# Properties predicted by machine learning for known or invented materials (not first-principles results)

* MgZn2S3 (Imm2): ML-DFT (r2SCAN) electron mass (along c) 0.242 m_e
* Br6Na3Sb (P42/m, No. 84): ML-r²SCAN+rVV10 electron mass (along c) 1.07 m_e
* K3TaPo3Te (R3m): ML-r²SCAN+rVV10 electron mass (along c) 1.09 m_e
* La3YSi4O14 (R-3m): ML-DFT (r2SCAN) electron mass (along c) 1.60 m_e
* H6LiNaO6Pd (I4mm, No. 107): ML-r²SCAN+rVV10 electron mass (along c) 1.82 m_e
* Be2S3Zn (Fdd2, No. 43): ML-DFT (r2SCAN) electron mass (along c) 0.55 m_e
* Ag2O6TiW (P21/c, No. 14): ML-r²SCAN+U electron mass (along c) 0.56 m_e
* I6O18Rb2Sn (R-3, No. 148): ML-DFT (r2SCAN) electron mass (along c) 1.52 m_e
* ordered Ba0.5Sr0.5Cl2 (R-3m, No. 166): ML-r²SCAN+rVV10 electron mass (along c) 1.13 m_e
* Bi6Mg8Sr (R-3, No. 148): ML-r²SCAN+rVV10 electron mass (along c) 0.32 m_e
* GeO6SbSc (P312, No. 149): ML-DFT (r2SCAN) electron mass (along c) 0.72 m_e
* CsInGeCl6 (P312): ML-r²SCAN+rVV10 electron mass (along c) 1.37 m_e
* Br9Cl3Cu4In2Na6 (R3m, No. 160): ML-DFT (r2SCAN) electron mass (along c) 1.13 m_e
* Ba3MoN4 (Pmn21): ML-DFT (r2SCAN) electron mass (along c) 1.20 m_e
* FeMn15O32 (R-3m): ML-r²SCAN+U electron mass (along c) 3.4 m_e
* CaCeO12Ti3Zn3 (R-3m, No. 166): ML-DFT (r2SCAN) electron mass (along c) 21.6 m_e
* As9Si13 (P2/m, No. 10): ML-DFT (r2SCAN) electron mass (along c) 0.71 m_e
* LuAgS2 (I41/amd): ML-DFT (r2SCAN) electron mass (along c) 0.36 m_e
* In2PbS4 (Pnma, No. 62): ML-r²SCAN+rVV10 electron mass (along c) 0.98 m_e
* S11SnTa4 (R32, No. 155): ML-DFT (r2SCAN) electron mass (along c) 3.8 m_e
* NaTlTcBr6 (P-31c): ML-r²SCAN+rVV10 electron mass (along c) 5.5 m_e
* AgBiS2 (R-3m, No. 166): ML-DFT (r2SCAN) electron mass (along c) 0.66 m_e
* Cd2MgTe3 (Imm2, No. 44): ML-DFT (r2SCAN) electron mass (along c) 0.148 m_e
* Cl6CuGaMo (P-31c, No. 163): ML-r²SCAN+U electron mass (along c) 2.55 m_e